# Predictions of a model fitted to DFT for possibly hypothetical materials (not first-principles results)

ML-r2SCAN+U run on cubic Mn3O2(ORb)2 (I213) finished: shear modulus = 23.3 GPa
ML-r2SCAN run on Sc2Sb on CdS(0001) finished: interface energy = -1.88 J/m²
ML-r2SCAN+rVV10 run on Th3P4-type La3Te4, neutral La-site vacancy (VLa), at the La-rich extreme finished: formation energy = 1.68 eV
ML-r2SCAN+rVV10 run on NaBr(100)/Co2MnGa(100) stack, lattice match 3 (remark: this method failed a lab check) finished: work of separation = 0.67 J/m²